# Output of a DFT surrogate for possibly hypothetical materials

ML-r²SCAN run on BeSe (beryllium selenide) in F-43m, cubic, (110) surface plane, from the bulk band edges finished: ionization potential = 6.15 eV